Estimates for ideal, clean interfaces

1. Hf(0001)/Pb2OClF(001) stack: estimated r2SCAN+rVV10 (remark: this method failed a lab check: work of separation) interface separation energy 2.04 J m-2
2. tetragonal YSi2(103)/PbTe(111) stack: estimated r2SCAN+rVV10 (remark: this method failed a lab check: work of separation) interface separation energy 0.51 J m-2